Within ML-r2SCAN, the (0001) trigonal AlPTe3 surface [P-31m, no. 162] is found to have an E_surf of 0.03 J m-2.